Machine-learning estimates for real and hypothetical materials (not first-principles results)

Within ML-r2SCAN+rVV10, Ba2HgSbN (P21/m) (at 300 K) is found to have a median v_g of heat-carrying phonons of 1.57 km/s.

Within ML-r2SCAN+rVV10, Al4GaSb5 (Imm2) (at 300 K) is found to have a median v_g of heat-carrying phonons of 2.34 km/s.

Bi2O7Se2 (Pnna) (at 300 K) was studied in ML-DFT (r2SCAN), where its median v_g of heat-carrying phonons equals 1.61 km/s.

Within ML-r2SCAN+rVV10, Rb4P4PdPt (Pm) (at 300 K) is found to have a median v_g of heat-carrying phonons of 1.59 km/s.

Within ML-r2SCAN+U, Sc2MoO6 (P321) (at 300 K) is found to have a median v_g of heat-carrying phonons of 3.40 km/s.

Within ML-DFT (r2SCAN), BiTaO4 (C2/c) (at 300 K) is found to have a median v_g of heat-carrying phonons of 2.14 km/s.

Within ML-r2SCAN+U, BaDyAsO6 (P312) (at 300 K) is found to have a median v_g of heat-carrying phonons of 2.39 km/s.

Within ML-r2SCAN+rVV10, Ti3PtS8 (C2/m) (at 300 K) is found to have a median v_g of heat-carrying phonons of 2.99 km/s.